About these data: all values are estimated by a machine-learned model of the named method and are neither calculated nor measured. Some random noise has been added.

In the ML-estimated r2SCAN description of B on the Si sublattice at the boundary between Si(001) and a film of LaZn4 (remark: an idealized interface), the best-site segregation energy is about -0.8 eV.
For interstitial Li at the interface of Lu5Si3 on Si(001) (remark: an idealized interface), the dopant segregation energy (best interface site relative to the semiconductor interior, negative if the interface is preferred) expected from ML-estimated r2SCAN is -0.77 eV.
Turning to an extra Cl atom between lattice sites at the interface of Co (hcp) on Ge(110) (remark: an idealized interface), the ML-estimated r2SCAN dopant segregation energy amounts to about -2.3 eV.
The ML-estimated r2SCAN interface segregation energy for the LaGe (relaxed from COD 7222537)/Si(110) heterointerface hosting an extra H atom between lattice sites (remark: an idealized interface) is -1.5 eV.
System: the Bi-on-Si substitution where TaRh3 meets Si(110) (remark: an idealized interface); functional: ML-estimated r2SCAN; energy of segregation (dopant at the optimal interface site minus dopant in the semiconductor): about -1.36 eV.
For the minimum segregation energy (interface minus semiconductor interior, at the most favourable site) of Si substituting for Ge at the buried interface of Zr2Rh-covered Ge(111) (remark: an idealized interface), ML-estimated r2SCAN yields about -0.2 eV.
The minimum segregation energy (interface minus semiconductor interior, at the most favourable site) obtained with ML-estimated r2SCAN for an interstitial Mn atom at the interface that Si(001) forms with Eu (bcc) (remark: an idealized interface) is about -2.25 eV.
The predicted segregation energy per dopant atom for one Bi atom in place of a host Si atom at the plane of contact between PdCoO2 and Si(111) (remark: an idealized interface), using ML-estimated r2SCAN, is about -3.8 eV.
For a system consisting of an extra Zn atom between lattice sites at the boundary between Si(111) and a film of Al (remark: an idealized interface), the ML-estimated r2SCAN interface segregation energy (referenced to the dopant inside the semiconductor, negative if the best interface site attracts it) is -2.30 eV.
